Estimates, from a fitted model

For each compound: ML-estimated highest phonon frequency [cm-1]; ML-estimated modulus of compression [gigapascals]; ML-estimated melting point [K]; ML-estimated total thermal conductivity [W m⁻¹ K⁻¹]; ML-estimated formation energy [eV/atom]
VTi2N5: 906 180 1800 7.6 -1.11
ScSbO4: 802 200 2100 28 -2.65
SiRuAs: 460 160 1600 10 -0.47
Sb4InHO12: 1274 150 1400 12 -1.61
CrCoAsS5: 430 44 1100 2.2 -0.50
Ba2CMoO6: 1376 90 1700 2.8 -2.54
Mo2.85S0.15Ir: 322 310 2200 12 -0.13
MnCrH4O2F5: 2293 46 750 1.5 -2.08
SmTiNO2: 737 190 2100 3.7 -2.95
FeCoSn: 248 130 1200 14 -0.04
ZnIn2: 135 51 480 90 -0.05
NaCo(GeO3)2 [C2/c]: 885 100 1500 4.4 -1.86
Y2SnS5: 359 80 1600 1.5 -1.67
CaGe2B2O8: 1123 100 1500 3.7 -2.53
Al7As4P3: 432 80 2100 30 -0.71
LuAgSe2: 185 58 1400 1.0 -1.31
Ba3YTa3O12: 862 120 2000 1.3 -3.39
As2CuEu: 199 61 1300 6.9 -0.80
Eu2Cd3SiS7: 474 50 1400 1.2 -1.35
LiVCdO4: 874 80 1300 3.0 -2.18
Na2S3: 473 21 620 1.7 -0.84
CuN2Cl: 1493 23 460 1.4 0.07
LiSmO2: 563 110 2000 2.8 -3.16
LaTl3(BO3)4: 1324 120 1300 2.3 -2.17